Surrogate-model predictions

film of SrO(100) on CaMoO4(001); ML-estimated r2SCAN+rVV10; ideal work of separation: 0.7 J/m2
film of RuO2(101) on NaMgAs(101); ML-estimated r2SCAN+rVV10 (remark: this method failed a lab check: work of separation); ideal work of separation: 1.2 J/m2